* Al6Sc2Ce(2-1-11) surface (space group P-31m, No. 162): ML-r²SCAN workfunction 3.81 eV
* HfMo2 (space group Fd-3m): ML-r²SCAN (remark: without LO-TO splitting) highest Γ-point phonon frequency 317 cm-1
* HfMg on Al2O3, with 2 interfacial O atoms per nm²: ML-r²SCAN (remark: a learned potential made the glass; this method failed a lab check) metal gate effective work function 3.42 eV
* Al4Cu2Sc3 (space group C2/m, No. 12): ML-r²SCAN modulus of rigidity 66 GPa